Estimated by a model fitted to DFT

ML-HSE06 predicts that the Sr-Cl pair (Sr(Ga)–Cl(i)) in α-gallium nitride has a complex binding energy (energy released on pairing) for neutral defects of 2.76 eV.
estimated HSE06 predicts that Cu on Si's site next to a vacancy of O in α-quartz SiO2 (space group P3221) has a complex binding energy (energy released on pairing) for (Cu(Si)–V(O))³⁻ from Cu(Si)³⁻ + V(O)⁰ of 1.34 eV.